Surrogate-model predictions

Formula, Symmetry, System, Theory, Remark, Result
4H-SiC, -, Be on Si's site next to Sn on C's site, ML-HSE06, shallow levels aren't counted, energy of the 0/-1 transition above the valence band top 1.61 eV
zinc-blende InP, F-43m, single Ga atom replacing P as a nearest neighbour of W occupying one In site, surrogate HSE06, shallow levels aren't counted, +1/0 charge-state transition energy above the VBM 1 eV
C, Fd-3m, nearest-neighbor pair of a Si_C substitution and a N_C substitution, ML-estimated HSE06, -, reaction energy gain for N_C(+1) + Si_C(0) → N_C–Si_C(+1) 1.14 eV
α-quartz SiO2, -, B_Si-Be_i pair, ML-estimated HSE06, -, stabilization energy of the pair in B_Si(-1) + Be_i(+2) → B_Si–Be_i(+1) 3.53 eV